Machine-learning estimates, not calculations

When ZrH<sub>2</sub>(101) on top of ThRh<sub>3</sub>(111) is calculated with estimated r2SCAN+rVV10, the work of separation is 2.88 J/m².